Surrogate-model predictions

ML-predicted r2SCAN+rVV10 gives hexagonal PdTe(0001) on a monoclinic HfS3(001) substrate (remark: this method failed a lab check: work of separation) a work of separation per unit area of 0.6 J/m^2. ML-predicted r2SCAN+rVV10 gives FeB-type ZrGe(010) on an orthorhombic MoGe2(101) substrate a work of separation per unit area of 2.89 J/m^2. ML-predicted r2SCAN+rVV10 predicts that face-centered cubic Au(100) on a tetragonal W2B(211) substrate has a work of separation per unit area of 3.29 J/m^2. ML-predicted r2SCAN+rVV10 gives orthorhombic IrGe(001) on a tetragonal SrHCl(001) substrate (remark: this method failed a lab check: work of separation) a work of separation per unit area of 0.33 J/m^2. ML-predicted r2SCAN+rVV10 gives cubic ScS(100) on a monoclinic ZnAs2(100) substrate (remark: this method failed a lab check: work of separation) a work of separation per unit area of 0.46 J/m^2. ML-predicted r2SCAN+rVV10 predicts that A15 Cr3Si(100) on a cubic BaSnO3(100) substrate (remark: this method failed a lab check: work of separation) has a work of separation per unit area of 2.5 J/m^2. ML-predicted r2SCAN+rVV10 predicts that hexagonal AlB2(10-12) on a face-centered cubic Au(110) substrate has a work of separation per unit area of 2.67 J/m^2. ML-predicted r2SCAN+rVV10 predicts that TaN(10-10) [P-62m] on an orthorhombic InGaN2(100) [wurtzite (11-20)] substrate (remark: this method failed a lab check: work of separation) has a work of separation per unit area of 2.92 J/m^2. ML-predicted r2SCAN+rVV10 gives Fm-3m LaS(100) on Pm-3m MgPd(110) a work of separation per unit area of 1.33 J/m^2. ML-predicted r2SCAN+rVV10 predicts that C2/c Ta6S(10-1) on Fd-3m Ca2Nb2O7(110) (remark: this method failed a lab check: work of separation) has a work of separation per unit area of 1.42 J/m^2. ML-predicted r2SCAN+rVV10 predicts that rhombohedral KErTe2(0001) on a cubic GaP(111)B substrate has a work of separation per unit area of 0.58 J/m^2. ML-predicted r2SCAN+rVV10 predicts that tetragonal ThOTe(001) on a rhombohedral Ba2NF(10-14) substrate has a work of separation per unit area of 0.57 J/m^2. ML-predicted r2SCAN+rVV10 predicts that I4/mmm NbGa3(101) on Cmcm Hf3AlN(001) has a work of separation per unit area of 3.16 J/m^2. ML-predicted r2SCAN+rVV10 predicts that R-3m Ge4As2Te7(0001) on F-43m BeS(110) has a work of separation per unit area of 0.26 J/m^2. ML-predicted r2SCAN+rVV10 predicts that hexagonal VP(10-10) on a tetragonal Y2BiO2(001) substrate has a work of separation per unit area of 2.34 J/m^2. ML-predicted r2SCAN+rVV10 gives α-B6O(10-11) on an anticotunnite Cs2S(001) substrate a work of separation per unit area of 1.11 J/m^2. ML-predicted r2SCAN+rVV10 predicts that cubic Ir3Ge7(100) on a CrB-type NiB(010) substrate has a work of separation per unit area of 2.48 J/m^2. ML-predicted r2SCAN+rVV10 predicts that monoclinic HgCdO2(11-1) on a rhombohedral BiI3(01-12) substrate has a work of separation per unit area of 0.47 J/m^2. ML-predicted r2SCAN+rVV10 gives P4/nmm ThOTe(001) on Fd-3m ZnAl2O4(100) a work of separation per unit area of 1.3 J/m^2. ML-predicted r2SCAN+rVV10 gives monoclinic BiO2(100) on a hexagonal WSe2(0001) substrate a work of separation per unit area of 0.27 J/m^2. ML-predicted r2SCAN+rVV10 predicts that Fm-3m MgSe(100) on P-62m CaP(10-10) has a work of separation per unit area of 1.01 J/m^2. ML-predicted r2SCAN+rVV10 predicts that Pnma Pt2Ge3(201) on Cmcm Zr3AlN(021) has a work of separation per unit area of 3.63 J/m^2. ML-predicted r2SCAN+rVV10 gives body-centered cubic Nb(100) on a C49 HfGe2(010) substrate a work of separation per unit area of 3.73 J/m^2. ML-predicted r2SCAN+rVV10 predicts that cubic LaSb(100) on a cubic GeTe(110) substrate (remark: this method failed a lab check: work of separation) has a work of separation per unit area of 0.65 J/m^2.